Estimated by a model fitted to DFT

## monoclinic HfO2 (P21/c), substitutional Sc on the Hf site directly beside the Si_Hf substitutional defect
ML-predicted HSE06 results
pair binding energy at total charge +2: 0.48 eV

## β-Ga2O3, complex of As substituting for Ga and Cu at a Ga site
estimated HSE06 results
binding energy (positive if they attract) (As_Ga(+2) + Cu_Ga(-1) → As_Ga–Cu_Ga(+1)): 1.12 eV

## germanium, nearest-neighbor pair of a Ge vacancy and substitutional W on the Ge sublattice
estimated HSE06 results
fixed-charge binding energy for W_Ge(+1) + v_Ge(-2) → W_Ge–v_Ge(-1): 2.29 eV

## α-Al2O3, one W atom in place of a host Al atom immediately neighbouring one N atom in place of a host O atom
estimated HSE06 results
energy lowering upon pairing, N_O(-1) + W_Al(+2) → N_O–W_Al(+1): 2.28 eV

## 4H-SiC, chlorine interstitial paired with a Ni_i interstitial
ML-HSE06 results
complex binding energy with E_F at mid-gap: 0.72 eV

## monoclinic ZrO2, +3 state of mobile interstitial Y
ML-estimated r2SCAN results
migration enthalpy: 2.17 eV

## BN (F-43m), Lu_B-V_B pair carrying total charge -3, zinc-blende
estimated r2SCAN results
migration barrier: 3.68 eV

## zinc-blende GaAs, P at an As site paired with a vacancy on the Ga site
surrogate HSE06 results
binding energy of the complex formed via P_As(0) + v_Ga(-3) → P_As–v_Ga(-3): 0.1 eV